Surrogate-model predictions

pseudobrookite-type Ta₃N₅ (011)/Ni (111) interface
functional: ML-predicted r2SCAN+rVV10
remark: this method failed its lab check
work of separation: 1.99 J/m²

TiAl(101) on TiB(101) (FeB structure)
functional: ML-predicted r2SCAN+rVV10
remark: this method has passed no lab check, and failed one on pairs that react
work of separation: 3.71 J/m²

bcc Na (110)/cubic YMg (110) stack
functional: ML-predicted r2SCAN+rVV10
work of separation: 0.83 J/m²

cubic ThN (100)/zinc-blende BeTe (100) stack
functional: ML-predicted r2SCAN+rVV10
remark: this method failed a lab check: work of separation
work of separation: 1.66 J/m²

Pmmn Cu3Al(001) on R-3c TeO3(0001)
functional: ML-predicted r2SCAN+rVV10
remark: this method failed a lab check: work of separation
work of separation: 4.64 J/m²

R-3m Bi(0001) on Fm-3m CoSi2(111)
functional: ML-predicted r2SCAN+rVV10
work of separation: 0.75 J/m²

cubic TiC (100)/hexagonal LaCu₂ (0001) stack
functional: ML-predicted r2SCAN+rVV10
work of separation: 2.42 J/m²

orthorhombic CuTe (001)/rock-salt KI (110) stack
functional: ML-predicted r2SCAN+rVV10
remark: this method failed a lab check: work of separation
work of separation: 0.17 J/m²

bcc Na (110)/cubic CoSi₂ (110) stack
functional: ML-predicted r2SCAN+rVV10
work of separation: 1.58 J/m²

P213 CoSi(110) on Fd-3m YRh2(110)
functional: ML-predicted r2SCAN+rVV10
work of separation: 3.89 J/m²

rock salt-type NbN (001)/Cd (0001) interface
functional: ML-predicted r2SCAN+rVV10
remark: this method has passed no lab check, and failed one on pairs that react
work of separation: 1.11 J/m²

P63/mmc La(0001) on I4/mcm Ta2Ni(110)
functional: ML-predicted r2SCAN+rVV10
work of separation: 3.31 J/m²